# Estimates from a network trained on simulations for real and hypothetical materials (not simulated directly)

According to ML-r²SCAN, Ba12Li4O16Si (I-43m, cubic) has a predicted bandgap of 2.87 eV.
At the ML-r²SCAN level, Lu3Y in contact with ZrO2, with 4.5 interfacial O atoms per nm² (remark: a learned potential made the glass) shows an unrelaxed interfacial separation energy per unit area of 5.00 J m-2.
At the ML-HSE06 level, B10Hf13N5Zn3 (R-3m, rhombohedral) shows a predicted bandgap of 0.00 eV.
According to ML-HSE06 with spin–orbit coupling, SiGe (Ge content 81.25%)/SiGe (Ge content 75%) on a (001) Ge substrate (remark: this method failed a lab check) has a conduction band offset of the second layer with respect to the first layer of -0.07 eV.
At the ML-r²SCAN level, Ni5PtSn2 (I4/mmm, tetragonal) shows a bulk modulus B0 of 191 GPa.
According to ML-r2SCAN on a learned potential's paths, B migration by the interstitial mechanism in MoB (P-6m2) (path: the easiest) has a migration energy barrier of 1.05 eV.
According to ML-r2SCAN+rVV10, FrRb2F3 (Immm) has a bulk modulus B0 of 29.6 GPa.
According to ML-r²SCAN, Sc2CuAu (P4/mmm) has an intraband plasma frequency of 5.22 eV.
At the ML-r2SCAN with HSE06 band edges level, RhBi2 on ZnO(000-1) (remark: this method failed a lab check) shows an electron Schottky barrier of 0.83 eV.
According to ML-r2SCAN+rVV10 with HSE06 band edges, a Cr2AlC(0001) contact to Ge(100) (remark: this method failed a lab check) has an electron Schottky barrier of 0.59 eV.
At the ML-r2SCAN+rVV10 with HSE06 band edges level, CsICl2(0001)/SrAgP(0001) shows a valence band offset of the film with respect to the substrate of -2.30 eV.
According to an ML model of a dielectric-dependent hybrid with spin–orbit coupling, Sr0.5Pb0.5SnO3/LaAlO3 on a (001) SrHf0.5Ge0.5O3 substrate (remark: this method failed a lab check) has a conduction band offset of the second layer with respect to the first layer of 1.59 eV.